Output of a DFT surrogate for possibly hypothetical materials (not calculations)

Crystal, Symmetry, Functional, Result
SrCaV5PO15, C2/c, ML-HSE06, high-frequency dielectric constant ε_∞ 3.47
Li2PuCl6, P4_2/mnm, ML-r2SCAN, electronic contribution to the dielectric constant from r2SCAN 3.41
Na2CdO2, Pbcn, ML-HSE06, high-frequency dielectric constant ε_∞ 3.35
LiMgAs, P4/nmm, ML-HSE06, high-frequency dielectric constant ε_∞ 7.42